Rough figures, taken from calculations and perturbed at random

approximate HSE06 hybrid DFT run on m-HfO2, La_Hf-W_Hf associate finished: E_bind for La_Hf′ + W_Hf• ⇌ (La_Hf–W_Hf)× (positive means attraction) = 0.95 eV
approximate HSE06 hybrid DFT run on Si, Bi_Si-Bi_Si associate finished: E_bind for Bi_Si× + Bi_Si× ⇌ (Bi_Si–Bi_Si)× (positive means attraction) = -0.15 eV
approximate HSE06 hybrid DFT run on β-Ga2O3 (space group C2/m), V_Ga-H_i associate (remark: v_Ga–H_i can rearrange into a lower defect; v_Ga can rearrange into a lower defect) finished: E_bind for Fermi level at the conduction band minimum (positive means attraction) = 2.43 eV
approximate HSE06 hybrid DFT run on GaN, Al_Ga-Ga_i associate (remark: Al_Ga–Ga_i(+3) has rearranged away from the named sites) finished: E_bind for Fermi level in the middle of the gap (positive means attraction) = 0.43 eV
approximate HSE06 hybrid DFT run on quartz (O2Si) (space group P3221), Hf_Si-O_i associate finished: E_bind for Hf_Si× + O_i× ⇌ (Hf_Si–O_i)× (positive means attraction) = 0.25 eV
approximate HSE06 hybrid DFT run on c-In2O3, Si_In-Sn_In associate finished: E_bind for Si_In• + Sn_In• ⇌ (Si_In–Sn_In)•• (positive means attraction) = -0.72 eV
approximate HSE06 hybrid DFT run on h-BN (space group P63/mmc), Al on B's site next to a vacancy of B (remark: Al_B–v_B(-3) has rearranged away from the named sites; Al_B–v_B(-3) may not be converged; some electrons of Al_B(-2) may be the host's own; v_B(-3) may not be converged; v_B can rearrange into a lower defect) finished: E_bind for Fermi level at the conduction band minimum (positive means attraction) = 0.87 eV